Approximate values: calculated results with some random noise added.

Density functional theory with approximate HSE puts the complex binding energy for neutral defects (isolated defects minus complex) for a substitutional Au dopant complexed with a substitutional B dopant (AuSi–BSi) in c-silicon at about 0.8 eV.
Based on approximate r²SCAN, the segregation energy at the most favorable site for Au in hcp Co at 650 K is estimated at -0.75 eV.
Q: What is the approximate HSE metastable transition level (-5/-4) below E_c for a Hf substitutional on Si complexed with a P substitutional on Si (HfSi–PSi) in β-silicon nitride (remark: some electrons of Hf_Si–P_Si(-5) may be the host's own; Hf_Si–P_Si(-5) may not be converged)? A: 0.42 eV.
According to approximate r²SCAN, the solute-vacancy binding energy (positive = attractive) for Ge migration by the vacancy mechanism in Mo (Im-3m, bcc, on Mo's site, paired with a vacancy of Mo) equals 0.5 eV.
The approximate r²SCAN acceptor level (-1/0) above E_v for Li on Ga's site next to interstitial H in wurtzite GaN (P63mc) is about -0.03 eV.
The value we adopt for the approximate PBE0 donor level (0/+1) above E_v of a C substitutional on N complexed with an O-site vacancy (CN–VO) in sinoite (disilicon dinitride oxide) is about 2.90 eV.
The approximate r2SCAN (VASP, relaxed) shift in the Schottky barrier for electrons for S for Ge in plane 1 (site 4, with 2 Ti, 2 Ge and 1 Si as neighbours) at a contact of amorphous Ti0.50(Si,Ge)0.50 on Si0.5Ge0.5, sample 19 is -0.40 eV.
Question: For the SiGe (Ge content 90.625%)/AlGaAs (Al content 62.5%) heterojunction, (110) orientation, at the in-plane lattice constant of Ge (remark: this method failed a lab check: barrier for electrons), what is the conduction-band edge of Al0.625Ga0.375As above that of Si0.09375Ge0.90625 in approximate HSE06 + SOC? Answer: 0.24 eV.
At the approximate HSE level, the complex binding energy for E_F at midgap (isolated defects minus complex) for a substitutional C dopant complexed with Cl at an interstitial site (C_{Si}–Cl_{i}) in diamond cubic silicon is about -0.04 eV.
Turning to the Σ17(410) Mo GB with O_i at site 1, the approximate r²SCAN GB segregation energy E_seg per defect amounts to about -3.00 eV.
The approximate r2SCAN+rVV10 with HSE06 band edges result for the valence-band edge of PtSSe above that of InSe of a bilayer with InSe on top of PtSSe (remark: this method failed a lab check: barrier for holes) is about 1.0 eV.
In approximate HSE, the energy to transfer the dopant from the GaAs interior to the interface associated with Be replacing Al or Ga at the interface of Al0.25Ga0.75As grown on GaAs(001) (1.56×10¹⁴ cm⁻²) is -0.03 eV.
The approximate HSE functional places the complex binding energy for (N_{O}–N_{O})• formed from N_{O}× + N_{O}• (isolated defects minus complex) for N on O's site next to N on O's site in HfZrO4 (Pc, an ordered alloy) at about 2.7 eV.
In the approximate r²SCAN description of substitutional Sb on the As site at the Al0.25Ga0.75As/GaAs(001) interface (0.78×10¹⁴ cm⁻²), the energy to transfer the dopant from the GaAs interior to the interface is about 0.0 eV.
When Mo migration by the vacancy mechanism in Ir (Fm-3m, fcc, on Ir's site, paired with a vacancy of Ir) is treated with approximate r²SCAN, the vacancy formation energy E_f is 1.04 eV.
